Estimates, from a fitted model

Columns: ML-estimated refractive index; ML-estimated Debye temperature [K]
Cs4MnCr2Cl12 (R-3m) is 1.77 180
Cd0.48Mn0.52Se is 2.45 187
Ca2GdTaN4 is 2.57 411
CdBa2F6 (Fm-3m) is 1.51 282
Pr3AsS2O5 is 2.20 339
KBiSi2O6 is 1.76 348
Na2ClNO3 is 1.46 300
Na3TlCoF6 is 1.49 314